Formula; Space group; System; Method; Remark; Result
Fe₂Bi₂O₅; P-3; -; ML-r2SCAN+U+rVV10; -; E_f -1.32 eV per atom
Hf6Au3C4; P63/mmc; (0001) surface; ML-r2SCAN; -; vacuum work function 3.89 eV
ordered Ba₀.₇₅Ca₀.₂₅La₃Ag₄; P4/mmm; -; ML-r2SCAN; -; bulk modulus B_0 44.3 GPa
monolayer WSi2N4 on Sb(0001); -; -; ML-r2SCAN+rVV10; -; unrelaxed W_sep 0.25 J m⁻²
amorphous Co67H26N7 at 1.824 g/cm³; -; -; ML-r2SCAN+rVV10; a learned potential made the glass; elastic modulus 128 GPa
SrAlON; C2; -; ML-r2SCAN; -; E_f -2.22 eV per atom
ordered Hf₀.₇₅Ti₀.₂₅O₂(-1 1 2) surface; P-1; -; ML-r2SCAN; -; ionization potential (IP) 7.04 eV
SnIr₄O₁₀Se; P1; -; ML-r2SCAN+U+rVV10; -; bulk modulus B_0 181 GPa
amorphous Zr₀.₃₇Ti₀.₃₇Nb₀.₂₆O₂.₁₃; -; -; ML-r2SCAN; a learned potential made the glass; static dielectric constant 25.7
Mg₈GeSb; P4mm; -; ML-r2SCAN; -; G 25.1 GPa
EuZr2GeS6; R-3; -; ML-r2SCAN; -; bulk modulus B_0 39.3 GPa
Fe₅Mn₃B₄; Cmmm; (B_Mn + Mn_B) defect complex, charge: 0; ML-r2SCAN; -; swap energy ΔE_swap for two nearby atoms 3.23 eV